Values estimated by a neural network for possibly hypothetical materials (not calculations)

Compound	Symmetry	System	Method	Remark	(+1/0) CTL above the VBM [eV]
Be2SrP2	#139	Se on the P site	ML-HSE06	further charges may be stable	1.30
C10H18N2O6	#4	missing O atom	ML-r2SCAN with HSE06 band edges	further charges may be stable	1.78
In7GaO12	C2/c	C on O's site	ML-HSE06	further charges may be stable	2.47
In6MoO12	C2	In vacancy	ML-r2SCAN with HSE06 band edges	further charges may be stable	1.64
Ag10Si4O13	#2	F on the O site	ML-r2SCAN with HSE06 band edges	further charges may be stable	1.57
MoErO4Cl	#12	Hf on the Er site	ML-r2SCAN with HSE06 band edges	further charges may be stable; 4f levels left out	2.66
Ga3ScAs4	#215	missing As atom	ML-DD-RSH-CAM	further charges may be stable	0.98
ordered In0.2Al0.8Sb	#44	Sn on the In site	ML-HSE06	further charges may be stable	1.25
PtSrH3	#15	La on the Sr site	ML-r2SCAN with HSE06 band edges	further charges may be stable	2.24
LiBiSe2	R-3m	interstitial Bi	ML-r2SCAN with HSE06 band edges	further charges may be stable	1.47
AlY3O6	#36	missing O atom	ML-r2SCAN with HSE06 band edges	further charges may be stable	4.37
Zn2SnSiP4	I-4	V on Si's site	ML-HSE06	further charges may be stable	0.01